Estimates, from a fitted model

# ML-estimated Poisson's ratio
ZrSc4C4N (Fm-3m, no. 225) 0.21
Mg3As0.6965P0.2985Bi0.995S0.01 0.31
FeGd4Sn 0.27
Na4GaSbO6 0.25
Nb0.75Ti0.25C0.93 0.21
RbSmPtSe3 0.27
InAs0.96P0.04 0.29
Co3GeC2 0.30
Cs2(N3)I 0.30
Yb2SrAl2O7 0.24
NdH6P6O4 0.28
Ti2NiC 0.28
Au4K2Li3 0.31
Mn2TiB2 0.18
Ti2V2Hf3N 0.28
Nd2Sr0.13Ca0.87Al2O7 0.24
TiCdSb2Ni2 0.30
Mn3Al4Ag4 0.31
Hf5Cd2Pt2 0.30
ZnNi2 (Fd-3m) 0.32
Eu3Cr3OsO14 0.29
KIn2 0.27
SrS0.2O0.8 0.24
In0.25Pb0.75 0.41